Neural-network predictions (not first-principles results).

Calculations on monoclinic CrMn₂P₃O₁₂ in C2, monoclinic with ML-r2SCAN+U (remark: without LO-TO splitting) yield a highest zone-center phonon of 1189 cm-1.
Calculations on monoclinic RaGeO₃ in C2/c, monoclinic with ML-r2SCANh (remark: without LO-TO splitting) yield a highest zone-center phonon of 887 cm-1.